Calculated results with some random noise added

{"formula": "m-hafnium dioxide", "case": "Sn–F defect pair (Sn_Hf–F_O)", "xc": "approximate HSE", "E_b (energy released on pairing) for neutral defects [eV]": 1.43}
{"formula": "monoclinic zirconium oxide", "sg": "No. 14", "case": "H–Nb defect pair (Hᵢ–Nb_Zr)", "xc": "approximate HSE", "E_b (energy released on pairing) for Nb_Zr[-] + Hᵢ[-] ⇌ (Nb_Zr–Hᵢ)[2-] [eV]": -0.18}
{"formula": "HZO (HfZrO₄)", "sg": "No. 7", "case": "La–Al defect pair (La_Hf–Al_Hf), an ordered alloy", "xc": "approximate HSE", "E_b (energy released on pairing) for Fermi level at the conduction band minimum [eV]": 0.23}
{"formula": "4H-silicon carbide", "case": "O–O defect pair (Oᵢ–O_C)", "xc": "approximate HSE", "E_b (energy released on pairing) for O_C[2+] + Oᵢ[0] ⇌ (O_C–Oᵢ)[2+] [eV]": 1.08}
{"formula": "wurtzite AlN", "sg": "P63mc", "case": "Ga on Al's site next to O on N's site", "xc": "approximate HSE", "E_b (energy released on pairing) for Ga_Al[0] + O_N[-] ⇌ (Ga_Al–O_N)[-] [eV]": 1.43}
{"formula": "c-indium sesquioxide", "case": "vacancy–Mg defect pair (Va_In–Mg_In)", "xc": "approximate HSE", "remark": "Mg_In–v_In(+2) can rearrange into a lower defect; the host may rearrange around Mg_In–v_In(+2); the host may rearrange around Mg_In(+1); v_In(+2) can rearrange into a lower defect; the host may rearrange around v_In(+2)", "E_b (energy released on pairing) for Fermi level at the host's own trapped hole's level [eV]": 0.99}
{"formula": "alpha-aluminium oxide", "sg": "No. 167", "case": "Zr–F defect pair (Zr_Al–F_O)", "xc": "approximate HSE", "E_b (energy released on pairing) for F_O[+] + Zr_Al[0] ⇌ (F_O–Zr_Al)[+] [eV]": 0.5}
{"formula": "silicon (Si)", "case": "P–Al defect pair (P_Si–Al_Si)", "xc": "approximate HSE", "E_b (energy released on pairing) for Al_Si[-] + P_Si[+] ⇌ (Al_Si–P_Si)[0] [eV]": 0.94}
{"formula": "wurtzite GaN", "sg": "P63mc", "case": "Fe on Ga's site next to interstitial Ga", "xc": "approximate HSE", "remark": "Fe_Ga–Ga_i(+3) has rearranged away from the named sites", "E_b (energy released on pairing) for Fe_Ga[0] + Gaᵢ[3+] ⇌ (Fe_Ga–Gaᵢ)[3+] [eV]": 1.09}
{"formula": "α-quartz silicon dioxide", "case": "Sn–Mg defect pair (Sn_Si–Mg_Si)", "xc": "approximate HSE", "remark": "the host may rearrange around Mg_Si–Sn_Si(0); the host may rearrange around Mg_Si(0)", "E_b (energy released on pairing) for Mg_Si[0] + Sn_Si[0] ⇌ (Mg_Si–Sn_Si)[0] [eV]": 1.27}